Machine-learning estimates for known or invented materials (not simulated directly):

| Crystal | Symmetry | System | Functional | Remark | Result |
|---|---|---|---|---|---|
| orthorhombic Ti₄TaHf₉Ce₃N₁₇ | Pnnm, no. 58 | - | ML-r2SCAN | - | formation energy -1.82 eV per atom |
| tetragonal V₈N(100) on top of tetragonal TbPO₄(110) | - | - | ML-r2SCAN+rVV10 | this method failed a lab check | work of separation 1.57 J/m² |
| amorphous Zr39Ta58Hf3 | - | - | ML-r2SCAN | a learned potential made the glass | density 11.90 g/cm³ |
| β-Al₀.₂₅In₀.₂₅Ga₁.₅O₃/β-Al₀.₇₅In₀.₅Ga₀.₇₅O₃ heterojunction on a (010) β-Al₀.₇₅Ga₁.₂₅O₃ substrate | - | - | an ML model of a dielectric-dependent hybrid with spin–orbit coupling | this method failed a lab check | electron barrier from the first layer into the second -0.07 eV |
| tetragonal ZnF₂(110) on an orthorhombic BiTaO₄(100) substrate | - | - | ML-r2SCAN+rVV10 with HSE06 band edges | - | valence offset (film less substrate) -1.49 eV |
| trigonal Cd₂ScNaS₂Se₂ | P3̄m1, no. 164 | - | ML-r2SCAN+rVV10 | - | bulk modulus 51.6 GPa |
| a-Ge₄₂Sb₁₈Se₈Te₃₂ | - | - | ML-r2SCAN+D3 | a learned potential made the glass | predicted gap without tail states 1.00 eV |
| monoclinic As₄Te₄ | P2₁/c, no. 14 | carbon interstitial defect | an ML model of the study of a defect (r2SCAN+rVV10, against HSE06's band edges) | further charges may be stable | defect's formation energy in mid-gap, under the growth that favours it 3.39 eV |
| Ba3Sc4O9 | R-3m | Mg on Sc's site | ML-r2SCAN with HSE06 band edges | further charges may be stable | transition level above valence band (0/-1) 0.77 eV |
| ML MoSe₂/Rh(100) | - | - | ML-r2SCAN+rVV10 | - | unrelaxed work of separation 1.55 J/m² |
| β-Al₀.₂₅In₀.₂₅Ga₁.₅O₃/β-AlInₓGa₁₋ₓO₃ (x = 0.25) heterojunction on a (010) β-Al₀.₂₅In₀.₂₅Ga₁.₅O₃ substrate | - | - | an ML model of a dielectric-dependent hybrid with spin–orbit coupling | this method failed a lab check | hole barrier from the first layer into the second 0.09 eV |
| orthorhombic PdMo₂SnBa₂S₇(101) slab | Pnma, no. 62 | from the bulk band edges | ML-HSE06 | - | ionization potential 4.72 eV |
| amorphous La61Hf20Al19 oxide | - | - | ML-r2SCAN with HSE06's shift | a learned potential made the glass; this method failed a lab check | predicted Tauc gap 5.38 eV |
| cubic Si(111) with an orthorhombic Pt₂Ge₃(100) overlayer | - | - | ML-r2SCAN+rVV10 with HSE06 band edges | this method failed a lab check | electron barrier 0.69 eV |
| hexagonal Ru | P6₃/mmc, no. 194 | single titanium impurity atom | ML-r2SCAN | - | heat of solution from its element -1.09 eV |
| Ca6Bi2AsP | P21/c | La on Ca's site | ML-r2SCAN+rVV10 with HSE06 band edges | further charges may be stable | transition level above valence band (+1/0) 1.37 eV |